Estimates, from a fitted model

Columns: ML-estimated ionization energy [eV]; ML-estimated polycrystalline shear modulus [GPa]; ML-estimated enthalpy of formation [eV/atom]
SSn2Te: 4.87, 16.4, -0.39
HfTe1.7Se0.3: 5.27, 21.3, -1.03
BaCoFSe: 3.98, 28.0, -2.15
CuAsS3: 5.83, 17.0, -0.18
Li0.6Sn2As0.6P1.4: 5.10, 24.5, -0.29
CH5P2SnBr3: 6.19, 5.6, -0.32
NiSiS3 (space group C2/m): 6.45, 24.3, -0.69
Br2O (bromine(I) oxide): 6.80, 6.4, -0.01
Te0.2Se0.8Cl4: 7.73, 5.4, -0.48
Zr3O4: 4.09, 95, -3.23
Rb3TaCl8: 7.47, 6.1, -1.99
CsRb3ZnSb2: 2.80, 5.6, -0.52
TeI2 (tellurium(II) iodide) (space group Pnma): 5.73, 7.4, -0.09
H5PbC2SBrO6 (space group P21/c): 7.36, 13.2, -1.01
CH6NSn0.97Pb0.03Cl3: 6.62, 6.0, -0.52
BeS0.75Cr0.25O4: 9.63, 25.9, -2.03
MgSnO3 (magnesium metastannate): 7.38, 87, -2.44
SrS2O7 (strontium pyrosulfate): 9.18, 13.7, -2.05
Ba0.99La0.01SnO3: 6.62, 100, -2.59
CaRu0.05Ir0.95O3: 5.10, 68, -1.94
Ga0.94Fe0.06LiSe2: 6.25, 18.6, -1.03
HIr0.98Cr0.02S2: 5.72, 34.3, -0.34
CaMg2P2: 4.58, 43.1, -1.12
AuBaFSe: 4.86, 20.1, -2.14
TlPb2Br5 (thallium dilead pentabromide): 6.81, 8.4, -0.97
Ag2Br3Cl: 7.08, 6.4, -0.41
Ge2Sb3: 4.88, 20.8, 0.00
Eu0.96La0.04O (space group Fm-3m): 2.66, 57, -3.17
Cu1.85Li0.15SnS3: 5.47, 24.6, -0.48
Ni2SiSe4: 6.08, 30.2, -0.46
BaSnH5Br3N2: 6.01, 8.9, -0.89
Cs2AgHgC5S5N5: 6.42, 6.4, -0.05